Surrogate-model predictions for known or invented materials (not calculations):

We ran ML-DFT (r2SCAN) on silicon at the boron position in B$_{31}$N$_{32}$Ni in C2 (remark: further charges may be stable) and found that its trap level E$_t$ − E$_v$ (-/0) is 2.61 eV.

We ran ML-DFT (r2SCAN) on AgAsSr in Pnma (at 300 K) and found that its phonon thermal conductivity of the isotopically pure crystal is 1.12 W/mK.

We ran ML-DFT (r2SCAN) on Be$_3$O$_7$Pt$_2$ in Cc and found that its shear modulus is 103 GPa.

We ran ML-r²SCAN+rVV10 with HSE06 band edges on the fcc gold(111)/rhombohedral IGZO(11$\bar{2}$0) contact (remark: this method failed a lab check) and found that its electron Schottky barrier is 0.88 eV.

We ran ML-DFT (r2SCAN) on RbPt(SeO4)2 in P-1 (at 300 K) and found that its phonon thermal conductivity of the isotopically pure crystal is 1.42 W/mK.

When Li2CeF6 in P-31m, #162 is calculated with ML-DFT (r2SCAN), the effective mass of electrons is 48 m₀.

We ran ML-r²SCAN+rVV10 on As$_5$La$_6$P in C2/m and found that its free-carrier plasma frequency is 0.52 eV.

When gallium antimonide/Hg$_{0.375}$Zn$_{0.625}$S$_{0.5}$Te$_{0.5}$ grown on InAs(001) is calculated with ML-HSE06 with spin–orbit coupling (remark: this method failed a lab check), the conduction band offset ΔE$_c$ (positive if lower in GaSb) is -0.45 eV.

We ran ML-DFT (r2SCAN) on the (110) Mg$_4$O$_{12}$SeSr$_6$ surface in I$\bar{4}$3m (from the bulk band edges) and found that its ionization potential is 4.04 eV.

We ran ML-r²SCAN+rVV10 on As$_5$GeIn$_{10}$MgP$_7$ in P$\bar{1}$ and found that its average LTC at 300 K excluding isotope scattering, from r2SCAN Boltzmann transport calculations is 14.6 W/mK.

We ran ML-hybrid DFT (HSE06) on Ba$_2$Mn$_3$O$_2$Sb$_2$ in I4/mmm and found that its predicted band gap E$_g$ is 0.52 eV.

When Ba6LaScIn2Sb8 in C2/m is calculated with ML-r²SCAN+rVV10, the ΔH$_f$ is -1.15 eV/atom.